Surrogate-model predictions

Crystal  Case  Functional  Remark  -1/-2 thermodynamic level (from VBM) [eV]
α-Al2O3  substitutional Zr on the Al site as a nearest neighbour of one Cu atom in an interstitial position  surrogate HSE06  shallow levels aren't counted  7.75